Note: every value here is a machine-learned estimate of the named method's result; none was calculated or measured. Some random noise has been added.

Here the segregation energy for Te substituting for Si at the boundary between Si(110) and a film of VSi2 (CrSi2 type) (remark: an idealized interface) is given by ML-r2SCAN as -1.7 eV.
Within the ML-r2SCAN approximation, the bulk-to-interface segregation energy for the Sc5Sn3/Si(001) heterointerface hosting one F atom in an interstitial position (remark: an idealized interface) takes the value about -3.01 eV.
The table lists the ML-r2SCAN solute segregation energy (energy with the dopant at its preferred interface site less that with it in the semiconductor) for the amorphous Ho0.7Si0.3O1.41N0.16/Ge(001) heterointerface hosting a substitutional Zn atom (remark: an idealized interface; a learned potential made the glass) as about 0.1 eV.
The ML-r2SCAN number for the segregation energy (final minus initial energy as the dopant leaves the semiconductor interior for the best interface site) of an interstitial Sc atom at the interface of SiGe(001) with an overlayer of Na (bcc) (remark: an idealized interface) is -1.8 eV.
Based on ML-r2SCAN, the dopant segregation energy (positive if the dopant prefers the semiconductor interior to every interface site) for a single Cu interstitial at the interface between Sr and Si(110) (remark: an idealized interface) is estimated at about -1.57 eV.
ML-r2SCAN puts the dopant segregation energy (best interface site relative to the semiconductor interior, negative if the interface is preferred) for a single Mo interstitial at the buried interface of PdCoO2-covered Si(111) (remark: an idealized interface) at -0.78 eV.
Using ML-r2SCAN, we find that the dopant segregation energy for one Pd atom in an interstitial position at the junction of Mg2La and Si(111) (remark: an idealized interface) is about -2.46 eV.
ML-r2SCAN interfacial segregation energy for an interface between amorphous Ti0.8Zr0.2O2 and Ge(001) containing substitutional Mg (remark: an idealized interface; a learned potential made the glass): -2.8 eV.
The value we adopt for the ML-r2SCAN bulk-to-interface transfer energy (dopant energy at the best interface site minus that in the semiconductor) of the H_i defect where amorphous Ga2O3 meets Si3Ge(001) (remark: an idealized interface; a learned potential made the glass) is -0.84 eV.
If ML-r2SCAN is used for substitutional Sn at the NiGa (CsCl type)/Ge(001) interface (remark: an idealized interface), the resulting best-site segregation energy (interface minus semiconductor interior) is -0.3 eV.
For reference, the ML-r2SCAN interface segregation energy (referenced to the dopant inside the semiconductor, negative if the best interface site attracts it) for an interface between Hf3Si2 and Si(111) containing substitutional B on the Si site (remark: an idealized interface) is -1.04 eV.
The best-site segregation energy (interface minus semiconductor interior) obtained with ML-r2SCAN for one Pd atom in an interstitial position at the interface of Si(110) with an overlayer of Mo (remark: an idealized interface) is -1.8 eV.
ML-r2SCAN segregation energy (dopant energy at the best interface site minus that inside the semiconductor) for a single vanadium interstitial at the SiGe(110) face beneath a layer of Pb (remark: an idealized interface): about -0.86 eV.
